Surrogate-model predictions

* α-alumina, complex of N at the O position and Li at the Al position (NO–LiAl): ML-predicted HSE (remark: shallow levels aren't counted) transition level ε(3+/4+) measured from the VBM 0.79 eV